ML-r2SCAN+U shifted to the HSE06 gap predicts that hexagonal GaOsVO6 (#176) has a refractive index at 589 nm (along c) of 2.72.